SrHf(NbO$_4$)$_2$ (P$\bar{3}$) | ML-r2SCAN | conduction-band effective mass: 2.08 m_0